# Estimates from a network trained on simulations for possibly hypothetical materials

Crystal; Symmetry; System; Theory; Result
C₁₈H₂₀N₂O₆S₂; C2, no. 5; temperature: 300; ML-r2SCAN+rVV10; isotropic average of the lattice thermal conductivity tensor at 300 K without isotopic disorder (phonon Boltzmann equation, r2SCAN meta-GGA) 1.44 W m⁻¹ K⁻¹
Mg₃V₉Fe₅Ir₃; I4̄m2, no. 119; -; ML-PBEsol; bulk elastic modulus 193 GPa